Estimated by a model fitted to DFT

Ba₄Sb₂O (001) (I4/mmm) deposited on cesium hexachloroplatinate (100) (Fm3̄m) | estimated r2SCAN+rVV10 | separation work 0.28 J/m2
rhodium monotelluride (101̄0) (P6₃/mmc) deposited on gallium phosphide (110) (F4̄3m) | estimated r2SCAN+rVV10 (remark: this method failed a lab check: work of separation) | separation work 1.5 J/m2
Ge₂ON₂ (100) (Cmc2₁) deposited on potassium oxide (111) (Fm3̄m) | estimated r2SCAN+rVV10 | separation work 1.24 J/m2
indium (001) (I4/mmm) deposited on potassium iodide (100) (Fm3̄m) | estimated r2SCAN+rVV10 (remark: this method failed a lab check: work of separation) | separation work 0.28 J/m2